| Crystal | Symmetry | Method | Remark | Result |
|---|---|---|---|---|
| CsIn2GaTh3Te3 | C2/m | ML-r2SCAN+rVV10 | - | free-carrier plasma frequency 1.8 eV |
| film of Pbam Pb3O4(100) on P63mc ZnO(11-20) | - | ML-r2SCAN+rVV10 | this method failed a lab check | work of separation W_sep 1.0 J m⁻² |